# Output of a DFT surrogate for real and hypothetical materials (not simulated directly)

When HfIrZn (space group Imma) is calculated with ML-r2SCAN, the plasmonic figure of merit −ε′/ε″ at 633 nm is 0.05.

When RbSnAs (space group P63mc) is calculated with ML-r²SCAN+rVV10, the transverse sound velocity is 1.99 km/s.

We ran ML-r2SCAN on NaTi7Pd19 (space group P4/m) and found that its product of resistivity and electron mean free path along the least favourable axis is 38.1 ×10⁻¹⁶ Ω m².

When Pd3MnF6 (space group P21/c) is calculated with ML-r²SCAN shifted to the HSE06 gap, the long-wavelength index of refraction is 2.12.

When Bi2Sn3O9 (space group P63/m) is calculated with ML-DD-r²SCANH with spin-orbit coupling, the DD-r²SCANH E_g(min. direct) − E_g(fundamental) is 0.063 eV.

We ran ML-r²SCAN+rVV10 on C6H8ZnN10S2 (space group P21/c) and found that its valence-band density-of-states effective mass is 8.0 m0.

When Sc2CoRu5Pt4 (space group Pmma) is calculated with ML-r2SCAN, the unscreened intraband plasma energy is 4.09 eV.

We ran ML-HSE06 on Au3BiO6 (space group R-3) and found that its reflectivity below the band gap is 0.189.